Neural-network predictions for possibly hypothetical materials (not first-principles results)

| Formula | Space group | System | Method | Remark | Result |
|---|---|---|---|---|---|
| rhombohedral Tc3Au2(10-11) surface | R-3m, no. 166 | - | ML-PBEsol | - | work function Φ 4.85 eV |
| monoclinic AgZn4Ga3(10-1) surface | C2/m, no. 12 | - | ML-r2SCAN | - | work function Φ 4.23 eV |
| single-layer WS2 in contact with As(01-12) | - | - | ML-r²SCAN+rVV10 | - | Wad (unrelaxed) 0.36 J/m^2 |
| ScSb(100) (Fm-3m)/ZnS(0001)A (P63mc) [4H polytype] contact | - | - | ML-r²SCAN+rVV10 with HSE06 band edges | this method failed a lab check | n-type Schottky barrier 1.44 eV |
| junction between SrSnO3 and AgTaO3, strained to SrTiO3 (001) | - | - | an ML model of a dielectric-dependent hybrid + spin-orbit coupling | this method failed a lab check | valence-band edge of the first layer above that of the second layer -1.26 eV |
| melt-quenched amorphous Te0.71Sr0.29Ox | - | - | ML-r2SCAN | a learned potential made the glass | DC dielectric constant 16.1 |
| orthorhombic Rb8Al7GaBi7P | Cmm2, no. 35 | - | ML-r²SCAN+rVV10 | - | ΔHf -0.40 eV per atom |
| amorphous SiO2–HfO2 dielectric stack incorporating a layer of Ra–Ti–O with cation fractions of 75% Ra and 25% Ti | - | - | ML-r2SCAN | a learned potential made the glass; this method failed a lab check; the HfO2 is largely crystalline | ΔVT -0.930 V |
| orthorhombic Ba2YAlSe5(210) surface | Cmc21, no. 36 | from the bulk band edges | ML-r²SCAN+rVV10 | - | E_vac − E_VBM 5.32 eV |
| orthorhombic B5H4O4 | Cmcm, no. 63 | - | ML-r²SCAN+rVV10 | - | effective mass of electrons 2.35 m0 |
| Ni2Ge/Si(110) stack | - | - | ML-r²SCAN with HSE06 band edges | this method failed a lab check | n-type Schottky barrier 0.48 eV |
| SrTiO3(110) (Pm-3m)/ZnAl2S4(110) (Fd-3m) | - | - | ML-r²SCAN+rVV10 | this method failed a lab check | W_sep 0.97 J/m^2 |
| monoclinic Ta2O5(20-3) surface | C2/m, no. 12 | - | ML-RPBE | - | RPBE adsorption energy of H 0.96 eV |
| Sn12H20C4N16O7 | Cm | - | ML-HSE06 | - | estimated electronic band gap 2.67 eV |
| tetragonal Zr2ScAl2ZnNi4 | P4/mbm, no. 127 | - | ML-r2SCAN | - | estimated electronic band gap 0.00 eV |
| rhombohedral SrCaGe6Au12 | R3, no. 146 | - | ML-r2SCAN | - | estimated electronic band gap 0.00 eV |